Estimated by a model fitted to DFT

surrogate r2SCAN+rVV10 predicts that hexagonal holmium (0001) on hexagonal beryllium oxide (0001)A (remark: this method failed a lab check: work of separation) has a separation work of 1.95 J/m2. surrogate r2SCAN+rVV10 predicts that cubic LaPt2 (111) on rhombohedral RbHoSe2 (10-14) (remark: this method failed a lab check: work of separation) has a separation work of 1.25 J/m2. surrogate r2SCAN+rVV10 gives orthorhombic Ru5Si3 (100) on orthorhombic copper zinc silicon sulfide (110) (remark: this method failed a lab check: work of separation) a separation work of 1.72 J/m2. surrogate r2SCAN+rVV10 gives monoclinic barium bismuthate (010) on orthorhombic silver selenate (011) a separation work of 0.97 J/m2. surrogate r2SCAN+rVV10 predicts that hexagonal lanthanum (0001) on cubic HoRh (110) has a separation work of 2.29 J/m2. surrogate r2SCAN+rVV10 predicts that tetragonal titanium hydride (112) on titanium dioxide (110) (P42/mnm) (remark: this method failed a lab check: work of separation) has a separation work of 1.89 J/m2. surrogate r2SCAN+rVV10 gives hexagonal aluminum diboride (10-12) on cubic indium arsenide (110) (remark: this method failed a lab check: work of separation) a separation work of 1.37 J/m2. surrogate r2SCAN+rVV10 gives the interface between tin (100) and zirconia (001) (baddeleyite type) (remark: this method failed a lab check: a work of adhesion's change between two substrates) an ideal work of separation (W_sep) of 0.62 J/m2. surrogate r2SCAN+rVV10 gives P-62m TaN(11-20) on P4/mmm CuAu(110) a separation work of 1.62 J/m2. surrogate r2SCAN+rVV10 predicts that Cmcm Zr3AlN(021) on C2/c BiVO4(010) (remark: this method failed a lab check: work of separation) has a separation work of 3.24 J/m2. surrogate r2SCAN+rVV10 predicts that rhombohedral potassium lanthanum sulfide (10-11) on trigonal aluminum phosphate (0001) has a separation work of 0.89 J/m2. surrogate r2SCAN+rVV10 predicts that hexagonal scandium monotelluride (10-10) on trigonal Ge2As2Te5 (0001) (remark: this method failed a lab check: work of separation) has a separation work of 0.36 J/m2. surrogate r2SCAN+rVV10 gives rhombohedral NaTlO2 (10-14) on cubic calcium fluoride (111) a separation work of 0.48 J/m2. surrogate r2SCAN+rVV10 predicts that tetragonal diplatinum silicide (101) on orthorhombic iron diselenide (010) (remark: this method failed a lab check: work of separation) has a separation work of 1.42 J/m2. surrogate r2SCAN+rVV10 gives rhombohedral SrSn2As2 (0001) on cubic bismuth iridate (110) a separation work of 1.35 J/m2. surrogate r2SCAN+rVV10 predicts that cubic indium monotelluride (100) on cubic Ir3Ge7 (100) has a separation work of 1.16 J/m2.